Calculated results with some random noise added

compound; space group; case; functional; remark; result
gallium antimonide; -; diffusion of interstitial S, q=0; approximate r2SCAN; The final single points moved r2SCAN's barrier by -0.23 eV, so it depends on the k-points, or on which electronic state a run finds; migration barrier in all three dimensions 0.7 eV
tantalum nitride; P-6m2; Ta-vacancy-assisted migration of Ta-site Ti, WC-type; approximate r2SCAN; -; migration energy for two-dimensional diffusion in the (0 0 1) plane 4.05 eV
aluminum oxide; C2/m; diffusion of interstitial Ru, θ-phase, q=+1, unpaired electrons: 1; approximate r2SCAN; -; migration barrier along [0 1 0] 0.46 eV
gallium(III) oxide; C2/m; diffusion of interstitial Sn, β-phase, q=+4; approximate r2SCAN; "r2SCAN's barrier changed by +0.36 eV from the smaller supercell to the larger, so it may not be converged in the cell's size; In r2SCAN a form with the displaced host atom further from the guest, or the host further rearranged, lies up to 0.5 eV below the lowest compact form"; migration barrier along [0 0 1] 0.81 eV
WSe2; P63/mmc; Sn migration by the interstitial mechanism, bulk 2H, charge +2; approximate HSE06; r2SCAN's barrier changed by -0.26 eV from the smaller supercell to the larger, so it may not be converged in the cell's size; migration energy for two-dimensional diffusion in the (0 0 1) plane 1.06 eV
silicon; -; diffusion of interstitial N, q=+1; approximate HSE06; The lowest form's or the saddle's largest moves, in the smaller cell and then in HSE06, add up to over 0.8 Å, so HSE06's value is less sure; migration barrier along [0 1 1] 1.37 eV
HZO; Pc; diffusion of interstitial Au, ordered ferroelectric, q=-1; approximate r2SCAN; In r2SCAN a form with the displaced host atom further from the guest, or the host further rearranged, lies up to 0.1 eV below the lowest compact form; migration barrier along [1 0 0] 0.92 eV
Si3N4; P63/m; As migration by the vacancy mechanism, β-phase, on N's site, paired with a vacancy of N, charge +1; approximate HSE06; -; migration barrier along [0 0 1] 5.5 eV
GeO2; P3121; Na migration by the interstitial mechanism, α-quartz, charge +1; approximate r2SCAN; 1 of the search's elastic bands or relaxations gave no result, which could hide a lower path; migration barrier along [0 0 1] 0.37 eV
Y3Al5O12; Ia-3d; N migration by the vacancy mechanism, garnet, on O's site, paired with a vacancy of O, charge -1; approximate r2SCAN; At the highest saddle the closed shell isn't the lowest electronic state; migration barrier along [1 -1 -1] 3.25 eV
lithium tantalate; R3c; diffusion of interstitial Ag, rhombohedral, q=+1; approximate r2SCAN; -; migration barrier in all three dimensions 1.38 eV